Values estimated by a neural network for possibly hypothetical materials (not simulated directly).

AuCa2MgN (space group P2, no. 3) | ML-r2SCAN meta-GGA | predicted band gap: 0.00 eV
As4BeCdSn2 (space group I-4, no. 82), N dopant on an As site (N_{As}), defect formation energy minimized over growth conditions | ML-r2SCAN+rVV10 with HSE06 band edges (remark: further charges may be stable) | defect formation enthalpy with the Fermi energy at midgap: 2.75 eV
Sn/Si0.46875Ge0.53125 on ZnSe0.75Te0.25(110) | ML-HSE06 + spin-orbit coupling (remark: this method failed a lab check) | barrier height for holes going from the first layer to the second layer: 0.42 eV
In0.4375Al0.5625As0.875P0.125/In0.5Al0.5As heterostructure (substrate: AlAs(001)) | ML-HSE06 + spin-orbit coupling (remark: this method failed a lab check) | barrier height for holes going from the first layer to the second layer: -0.11 eV
RuTh2(20-1) surface (space group C2/m, no. 12) | ML-r2SCAN meta-GGA | ΔE_F* (r2SCAN): -2.85 eV
As2CaZr (space group I41/amd, no. 141) | ML-r2SCAN meta-GGA | ΔEf: -1.35 eV atom⁻¹
SrHCl(001)/trigonal SiO2(01-11) heterojunction | ML-r2SCAN+rVV10 with HSE06 band edges | barrier height for holes going from the film to the substrate: 2.46 eV
Mg7NSc2 (space group P-3m1, no. 164) | ML-r2SCAN meta-GGA | predicted band gap: 0.00 eV